Task: estimate the ML-DFT (r2SCAN) result for LaRhSn (space group Cmcm).
Answer: predicted band gap 0.0 eV

Task: estimate the ML-r2SCAN+U result for Rb2Co2Se3SO16 (space group P2_1/c).
Answer: predicted band gap 3.1 eV